Surrogate-model predictions for materials that may not exist (not first-principles results).

B₂P₃N₇(0 0 1) slab [P4̄2₁m, no. 113] by ML-r²SCAN => surface energy 1.8 J/m2
Ba3Al2N4 [P4212] by ML-HSE => predicted band gap 2.7 eV
glassy Ga₀.₃₅Ge₀.₀₅Se₀.₆ by ML-r2SCAN+rVV10 (remark: a learned potential made the glass) => Young's modulus 35 GPa
C₁₃H₂₄ClNO [P1̄, no. 2], missing chlorine atom (VCl) by ML-r2SCAN with HSE06 band edges (remark: further charges may be stable) => transition level above valence band (+1/0) 3.2 eV